Estimates for ideal, clean interfaces

According to ML-predicted r2SCAN+rVV10, P6/mmm YCu5(11-21) on Cmcm BaPd(010) has a W_sep of 1.71 J m⁻².
At the ML-predicted r2SCAN+rVV10 level, orthorhombic CsPbBr3(010) covered by orthorhombic Y3Ge4(001) (remark: this method failed a lab check: work of separation) shows a W_sep of 1.11 J m⁻².
At the ML-predicted r2SCAN+rVV10 level, trigonal Ba5Ta4O15(0001) covered by hexagonal AuSn(0001) (remark: this method failed a lab check: work of separation) shows a W_sep of 0.63 J m⁻².
According to ML-predicted r2SCAN+rVV10, cubic SnF3(111) covered by hexagonal Nb4AlC3(0001) (remark: this method failed a lab check: work of separation) has a W_sep of 1.49 J m⁻².
At the ML-predicted r2SCAN+rVV10 level, R-3m PdCoO2(0001) on Pnma CaTiO3(001) (remark: this method failed a lab check: work of separation) shows a W_sep of 1.9 J m⁻².
At the ML-predicted r2SCAN+rVV10 level, cubic Au(111) covered by hexagonal Ti3Se4(10-10) shows a W_sep of 1.47 J m⁻².
According to ML-predicted r2SCAN+rVV10, Pm-3n V3Sn(100) on R3m Ga3PO7(11-20) (remark: this method failed a lab check: work of separation) has a W_sep of 2.95 J m⁻².
At the ML-predicted r2SCAN+rVV10 level, hexagonal PbI2(0001) [4H polytype] covered by cubic AlAs(111)B shows a W_sep of 0.28 J m⁻².